Q: What does ML-r2SCAN+rVV10 with HSE06 band edges give for the MgO(100)/CsS(101) interface, coincidence cell 4?
A: The valence offset (film less substrate) is -1.74 eV.

Task: estimate the ML-r2SCAN+rVV10 with HSE06 band edges result for the MoO3(100)/BaAu2O4(100) interface, coincidence cell 2.
Answer: valence offset (film less substrate) -1.66 eV

Q: What does ML-r2SCAN+rVV10 with HSE06 band edges give for the ScAuSn(110)/CuBSe2(101) interface?
A: The valence offset (film less substrate) is 0.94 eV.

Q: What does ML-r2SCAN+rVV10 with HSE06 band edges give for the TlAgTe(001)/SiO2(001) (I-42d) interface?
A: The valence offset (film less substrate) is 4.31 eV.

Task: estimate the ML-r2SCAN+rVV10 with HSE06 band edges result for the Ga7Te10(01-12)/PoS2(001) (P4_2/nmc) interface, coincidence cell 2.
Answer: valence offset (film less substrate) 0.85 eV

Q: What does ML-r2SCAN+rVV10 with HSE06 band edges give for R-3m CdCN2(01-12) on P63/mmc MnTe(0001)?
A: The valence offset (film less substrate) is -0.34 eV.

Task: estimate the ML-r2SCAN+rVV10 with HSE06 band edges result for the K3Bi(0001)/Si(100) interface.
Answer: valence offset (film less substrate) 0.08 eV

Q: What does ML-r2SCAN+rVV10 with HSE06 band edges give for I4mm Pb2ZrTiO6(100) [perovskite (110)] on P4/nmm AgLaOS(001)?
A: The valence offset (film less substrate) is -1.20 eV.

Task: estimate the ML-r2SCAN+rVV10 with HSE06 band edges result for P-4m2 InGaSb2(100) [zincblende (110)] on P42/mnm SnO2(110), fit 3.
Answer: valence offset (film less substrate) 3.20 eV

Task: estimate the ML-r2SCAN+rVV10 with HSE06 band edges result for Fm-3m GeTe(100) on F-43m AlSb(100), fit 2.
Answer: valence offset (film less substrate) 0.49 eV

Task: estimate the ML-r2SCAN+rVV10 with HSE06 band edges result for the ScAlN2(100) [wurtzite (11-20)]/KSmS2(0001) interface (remark: 4f levels left out).
Answer: valence offset (film less substrate) -0.76 eV

Task: estimate the ML-r2SCAN+rVV10 with HSE06 band edges result for the CuGaO2(01-12)/CuInSe2(110) interface.
Answer: valence offset (film less substrate) -0.70 eV

Q: What does ML-r2SCAN+rVV10 with HSE06 band edges give for the SrN2O6(100)/InGaP2(001) [zincblende (100)] interface?
A: The valence offset (film less substrate) is -4.69 eV.

Q: What does ML-r2SCAN+rVV10 with HSE06 band edges give for the c-BN(110)/GdGaO3(100) interface (remark: 4f levels left out)?
A: The valence offset (film less substrate) is 2.13 eV.

Task: estimate the ML-r2SCAN+rVV10 with HSE06 band edges result for the cubic GeTe(110)/KMnF3(110) interface.
Answer: valence offset (film less substrate) 2.24 eV

Q: What does ML-r2SCAN+rVV10 with HSE06 band edges give for the Au2O3(100)/BaHBr(001) interface?
A: The valence offset (film less substrate) is -0.27 eV.